Rough figures, taken from calculations and perturbed at random

With approximate HSE, we obtain for Si on Hf's site next to Ti on Hf's site in monoclinic HfO2 [P21/c] (remark: the host may rearrange around Si_Hf–Ti_Hf(+2)) a trap level E_t − E_v (2+/+) of 0.5 eV. Calculations on Hf on Si's site next to Mg on Si's site in β-Si3N4 [P63/m] with approximate HSE yield a trap level E_t − E_v (-/2-) of 1.64 eV. With approximate HSE, we obtain for carbon replacing oxygen complexed with hafnium replacing silicon in alpha-quartz silicon dioxide (remark: C_O–Hf_Si(-1) has rearranged away from the named sites; C_O–Hf_Si(-2) has rearranged away from the named sites) a trap level E_t − E_v (-/2-) of 5.35 eV. With approximate HSE, we obtain for nitrogen replacing oxygen in theta-aluminum oxide a trap level E_t − E_v (0/-) of 3.15 eV. Calculations on a hydrogen interstitial complexed with a hydrogen interstitial in cubic diamond (carbon) with approximate HSE (remark: at or just beyond a band edge in HSE06) yield a trap level E_t − E_v (2+/0) of -0.27 eV. Calculations on tantalum replacing tungsten complexed with a tungsten vacancy defect in 2H-tungsten disulphide [P63/mmc, hexagonal] with approximate HSE yield a trap level E_t − E_v (-/2-) of 0.96 eV. With approximate HSE, we obtain for zirconium replacing lanthanum complexed with interstitial oxygen in A-type lanthana a trap level E_t − E_v (+/-) of 1.58 eV. Calculations on interstitial oxygen in bixbyite indium(III) oxide [Ia-3, cubic] with approximate HSE yield a trap level E_t − E_v (2+/+) of 0.64 eV. Calculations on carbon replacing oxygen complexed with strontium replacing hafnium in monoclinic HZO [Pc, monoclinic] (an ordered alloy) with approximate HSE yield a trap level E_t − E_v (2-/3-) of 3.53 eV. Calculations on fluorine replacing sulfur complexed with a molybdenum vacancy defect in molybdenite (molybdenum disulphide) [P63/mmc, hexagonal] with approximate HSE (remark: F_S–v_Mo(-3) may not be converged; at or just beyond a band edge in HSE06) yield a trap level E_t − E_v (2-/3-) of 1.47 eV. With approximate HSE, we obtain for substitutional indium complexed with a cobalt interstitial in diamond cubic silicon (remark: at or just beyond a band edge in HSE06) a trap level E_t − E_v (+/0) of -0.06 eV. With approximate HSE, we obtain for nitrogen replacing oxygen complexed with a zinc vacancy defect in monoclinic IGZO [P2/m, monoclinic] (an ordered alloy) (remark: the host may rearrange around N_O–v_Zn(+5); N_O–v_Zn(+5) may not be converged; N_O–v_Zn(+3) can rearrange into a lower defect; the host may rearrange around N_O–v_Zn(+3); N_O–v_Zn can rearrange into a lower defect) a trap level E_t − E_v (5+/3+) of -0.09 eV. Calculations on germanium replacing gallium complexed with titanium replacing gallium in beta-gallium(III) oxide [C2/m, monoclinic] with approximate HSE yield a trap level E_t − E_v (2+/+) of 3.08 eV. With approximate HSE, we obtain for calcium replacing aluminum complexed with gallium replacing aluminum in wurtzite aluminum nitride [P63mc, hexagonal] a trap level E_t − E_v (0/-) of 0.87 eV. With approximate HSE, we obtain for Sr on Zr's site next to Sr on Zr's site in monoclinic ZrO2 [P21/c] (remark: the host may rearrange around Sr_Zr–Sr_Zr(0); the host may rearrange around Sr_Zr–Sr_Zr(-2)) a trap level E_t − E_v (0/2-) of 1.31 eV. With approximate HSE, we obtain for aluminum replacing titanium complexed with nitrogen replacing oxygen in anatase (titania) a trap level E_t − E_v (+/2-) of 2.2 eV. With approximate HSE, we obtain for zirconium replacing scandium complexed with zirconium replacing scandium in bixbyite scandia a trap level E_t − E_v (0/-) of 5.14 eV.